# Approximate values from a learned model for possibly hypothetical materials (not calculations)

When a ZnIn2Se4(100)/Ba3GeO(010) junction is calculated with ML-r2SCAN+rVV10 with HSE06 band edges, the valence-band offset (ZnIn2Se4 minus Ba3GeO) is -1.59 eV.

We ran ML-r2SCAN+rVV10 with HSE06 band edges on a SrO(100)/Cu2WS4(001) junction and found that its valence-band offset (SrO minus Cu2WS4) is 0.90 eV.

When a K2PtS2(011)/BaSnO3(100) junction is calculated with ML-r2SCAN+rVV10 with HSE06 band edges, the valence-band offset (K2PtS2 minus BaSnO3) is 2.01 eV.

We ran ML-r2SCAN+rVV10 with HSE06 band edges on a SrSe(100)/RuAl2(111) junction and found that its valence-band offset (SrSe minus RuAl2) is -2.52 eV.

We ran ML-r2SCAN+rVV10 with HSE06 band edges on a Sb2Se3(101)/BAs(110) junction and found that its valence-band offset (Sb2Se3 minus BAs) is -0.59 eV.

We ran ML-r2SCAN+rVV10 with HSE06 band edges on a MgGeN2(010)/rhombohedral Ga2O3(01-12) junction and found that its valence-band offset (MgGeN2 minus Ga2O3) is 0.97 eV.

When a Rb2Se(110)/GeSb2Te4(0001) junction is calculated with ML-r2SCAN+rVV10 with HSE06 band edges, the valence-band offset (Rb2Se minus GeSb2Te4) is -0.43 eV.

We ran ML-r2SCAN+rVV10 with HSE06 band edges on a rhombohedral MoS2(0001)/BiF3(010) junction and found that its valence-band offset (MoS2 minus BiF3) is 3.49 eV.

When I-42d CuGaS2(101) on Fm-3m GeTe(110) is calculated with ML-r2SCAN+rVV10 with HSE06 band edges, the valence-band offset (CuGaS2 minus GeTe) is -1.04 eV.

We ran ML-r2SCAN+rVV10 with HSE06 band edges on a K2Te(111)/SnWO4(010) junction and found that its valence-band offset (K2Te minus SnWO4) is 0.55 eV.

We ran ML-r2SCAN+rVV10 with HSE06 band edges on a MgO(100)/MgSe(100) junction and found that its valence-band offset (MgO minus MgSe) is -1.79 eV.

We ran ML-r2SCAN+rVV10 with HSE06 band edges on a K2SiF6(111)/Tb2O2Te(101) junction (remark: 4f levels left out) and found that its valence-band offset (K2SiF6 minus Tb2O2Te) is -7.14 eV.

We ran ML-r2SCAN+rVV10 with HSE06 band edges on a BaO(100)/BP(111)B junction and found that its valence-band offset (BaO minus BP) is -1.99 eV.

We ran ML-r2SCAN+rVV10 with HSE06 band edges on a tetragonal PbTiO3(100)/ScAlN2(110) [wurtzite (10-10)] junction, coincidence cell 3 and found that its valence-band offset (PbTiO3 minus ScAlN2) is -0.58 eV.

We ran ML-r2SCAN+rVV10 with HSE06 band edges on R-3c Al6Ge5(10-11) on Pm-3m Ca3BiN(110) and found that its valence-band offset (Al6Ge5 minus Ca3BiN) is -0.04 eV.

When Fm-3m RbCl(100) on R3m GeSe(11-20) is calculated with ML-r2SCAN+rVV10 with HSE06 band edges, the valence-band offset (RbCl minus GeSe) is -2.44 eV.